ML-r²SCAN gives Zr16V2As8P2S9 (R-3m) a sunlight absorbed by an opaque piece of 47.7 %.
ML-r²SCAN gives Al2Ag28S7O31 (Pmmn) a r2SCAN gap without the coupling of 0.60 eV.
ML-r²SCAN predicts that Ge4Pt3Au (P-3m1) has a resistivity times mean free path along worst axis of 18.5 ×10⁻¹⁶ Ω m².
ML-r2SCAN+rVV10 gives La6SbRu3Se2 (Cmcm) a lowest plasmon of 11.9 eV.